Estimated by a model fitted to DFT

## orthorhombic CaAg(010)/orthorhombic ScGe(010) stack
estimated r2SCAN+rVV10 results
work per unit area to separate the interface into two free surfaces: 1.28 J m-2

## hexagonal Cd(0001)/orthorhombic Pd3Te2(110) stack
estimated r2SCAN+rVV10 results
work per unit area to separate the interface into two free surfaces: 1.55 J m-2

## body-centered cubic Na(100)/orthorhombic YF3(010) stack
estimated r2SCAN+rVV10 results
remark: this method failed a lab check: work of separation
work per unit area to separate the interface into two free surfaces: 0.41 J m-2

## orthorhombic ZrSi(010)/cubic CdS(100) stack
estimated r2SCAN+rVV10 results
remark: this method failed a lab check: work of separation
work per unit area to separate the interface into two free surfaces: 1.51 J m-2

## Cmc21 WP2(111) on Fm-3m Pt(111)
estimated r2SCAN+rVV10 results
work per unit area to separate the interface into two free surfaces: 3.56 J m-2

## cubic GaSb(100)/half-Heusler LiAlGe(110) stack
estimated r2SCAN+rVV10 results
work per unit area to separate the interface into two free surfaces: 0.81 J m-2

## monoclinic V2O5(001)/trigonal HfS2(0001) stack
estimated r2SCAN+rVV10 results
work per unit area to separate the interface into two free surfaces: 0.22 J m-2

## tetragonal FePt(100)/monoclinic Zn2V2O7(110) stack
estimated r2SCAN+rVV10 results
remark: this method failed a lab check: work of separation
work per unit area to separate the interface into two free surfaces: 1.94 J m-2

## cubic FeS2(100)/tetragonal Sr2TiO4(001) stack
estimated r2SCAN+rVV10 results
work per unit area to separate the interface into two free surfaces: 0.77 J m-2

## orthorhombic Hf3AlN(001)/orthorhombic YSi(010) stack
estimated r2SCAN+rVV10 results
work per unit area to separate the interface into two free surfaces: 1.9 J m-2

## hexagonal WC(11-20)/hexagonal Zr(10-10) stack
estimated r2SCAN+rVV10 results
work per unit area to separate the interface into two free surfaces: 5.66 J m-2

## tetragonal Ta5Si3(211)/GaSe(0001) (P63/mmc) stack
estimated r2SCAN+rVV10 results
remark: this method failed a lab check: work of separation
work per unit area to separate the interface into two free surfaces: 0.66 J m-2

## Pm-3m TiRu(100) on Fm-3m LiF(100)
estimated r2SCAN+rVV10 results
remark: this method failed a lab check: work of separation
work per unit area to separate the interface into two free surfaces: 0.56 J m-2

## MgCu2-type NdPt2(111)/cubic Ir(110) stack
estimated r2SCAN+rVV10 results
work per unit area to separate the interface into two free surfaces: 4.66 J m-2

## trigonal Mg3Sb2(10-11)/matlockite-type BaHCl(101) stack
estimated r2SCAN+rVV10 results
work per unit area to separate the interface into two free surfaces: 0.68 J m-2

## trigonal CaO2H2(0001)/cubic LiCl(100) stack
estimated r2SCAN+rVV10 results
work per unit area to separate the interface into two free surfaces: 0.29 J m-2

## C2/m CuAl(11-2) on P-6m2 LiPd(10-10)
estimated r2SCAN+rVV10 results
work per unit area to separate the interface into two free surfaces: 3.22 J m-2

## trigonal SiTe2(10-10)/tetragonal TiGa3(112) stack
estimated r2SCAN+rVV10 results
work per unit area to separate the interface into two free surfaces: 1.1 J m-2

## rhombohedral Bi3Se4(0001)/monoclinic MoO2(010) stack
estimated r2SCAN+rVV10 results
work per unit area to separate the interface into two free surfaces: 0.32 J m-2

## delafossite PtCoO2(0001)/ε-GaSe(0001) stack
estimated r2SCAN+rVV10 results
remark: this method failed a lab check: work of separation
work per unit area to separate the interface into two free surfaces: 2.08 J m-2

## full-Heusler Co2FeAl(100)/cubic KCl(100) stack
estimated r2SCAN+rVV10 results
remark: this method failed a lab check: work of separation
work per unit area to separate the interface into two free surfaces: 0.44 J m-2

## cubic NbO(100)/tetragonal Hf5Te4(110) stack
estimated r2SCAN+rVV10 results
work per unit area to separate the interface into two free surfaces: 1.84 J m-2

## P63/mmc La(0001) on Fm-3m Li2Se(111)
estimated r2SCAN+rVV10 results
remark: this method failed a lab check: work of separation
work per unit area to separate the interface into two free surfaces: 0.64 J m-2

## L12 ThRh3(100)/orthorhombic SrSnO3(010) stack
estimated r2SCAN+rVV10 results
remark: this method failed a lab check: work of separation
work per unit area to separate the interface into two free surfaces: 3.54 J m-2